Mg2PdAl4Zn (P4/mmm) | ML-r2SCAN meta-GGA | minimum reflectance of the dip: 67.0 %
W₄ErEuNa₂O₁₆ (P2₁, No. 4) | ML-HSE06 hybrid DFT | birefringence δ: 0.048